Surrogate-model predictions

Crystal  Space group  Case  Method  Result
cuprite Cu2O  -  Fe interstitial [+2]  estimated r2SCAN  migration barrier 0.62 eV
rutile SnO2  -  vacancy-assisted Be on Sn sites (with V_Sn) with charge -6  estimated r2SCAN  migration barrier 1.8 eV
fluorite-type calcium fluoride  -  vanadium interstitial migration, +5 charge state  ML-DFT-r2SCAN  migration barrier 2.38 eV
Ga2O3  -  Ni atom at an interstitial site in charge state 0, β-phase  estimated r2SCAN  activation energy for migration 0.37 eV
Al2O3  R-3c  P_Al + V_Al complex with charge -1, corundum  ML-predicted r2SCAN  migration barrier 2.63 eV
AlAs  F-43m  migration of interstitial Br, zinc-blende, charge -1  estimated r2SCAN  migration barrier 1.11 eV
fluorite-type NiSi2  -  Ag on Si moving with a neighbouring V_Si  ML-estimated r2SCAN  kinetic barrier to long-range diffusion 1.79 eV
monoclinic ZrO2  -  Na atom at an interstitial site [+1]  ML-estimated r2SCAN  migration enthalpy 2.32 eV
Pt  Fm-3m  vacancy-mediated rhenium diffusion, fcc, on Pt's site, paired with a vacancy of Pt  estimated r2SCAN  kinetic barrier to long-range diffusion 1.75 eV
bcc Nb  -  Sn(Nb) diffusing via V(Nb)  surrogate r2SCAN  migration enthalpy 1.09 eV
SiGe  F-43m  Ru migration by the interstitial mechanism, ordered zinc-blende, charge +2  ML-estimated r2SCAN  rate-limiting migration barrier 1.17 eV
SnO  P4/nmm  interstitial vanadium diffusion, tetragonal, singly positive  ML-HSE06  migration barrier 0.92 eV
4H-SiC  -  N substituting Si and migrating via a Si vacancy, q = 0  ML-estimated r2SCAN  hopping barrier for long-range diffusion 6.55 eV
TaN  P-6m2  molybdenum migration by the vacancy mechanism, WC-type, on N's site, paired with a vacancy of N  ML-estimated r2SCAN  rate-limiting migration barrier 4.76 eV
orthorhombic NiSi  -  diffusing H interstitials  ML-estimated r2SCAN  activation energy for migration 0.54 eV
HfZrO4  Pc  Se migration by the interstitial mechanism, ordered ferroelectric, charge +2  ML-predicted r2SCAN  migration barrier 1.47 eV